## Co21Si2C6 (P4mm), Co and Si on each other's sites, charge: 0
ML-r2SCAN meta-GGA results
energy to exchange two nearby atoms: 0.40 eV

## amorphous W74Ag26 oxide
ML-r2SCAN meta-GGA results
remark: a learned potential made the glass
static dielectric constant: 13.2

## Lu5Si3 deposited on 4H-SiC(0001)
ML-r²SCAN with HSE06 band edges results
remark: this method failed a lab check
electron barrier: 1.17 eV

## film of Au(111) on WO3(−101)
ML-r²SCAN+rVV10 with HSE06 band edges results
electron barrier: 0.15 eV

## monoclinic Al2I6Th (P2_1/c)
ML-r²SCAN+rVV10 results
formation energy: -0.91 eV per atom

## orthorhombic Mn2O4Ti (Cmmm)
ML-r2SCAN meta-GGA results
shear modulus: 60 GPa

## cubic LaAlO3(110) grown on orthorhombic RuGa2(111)
ML-r²SCAN+rVV10 with HSE06 band edges results
valence offset (film less substrate): -4.09 eV

## 31.4Ta2O5–54ZnO–14.6Y2O3 glass (mol%)
ML-r²SCAN with HSE06's shift results
remark: a learned potential made the glass; this method failed a lab check
estimated Tauc gap: 4.76 eV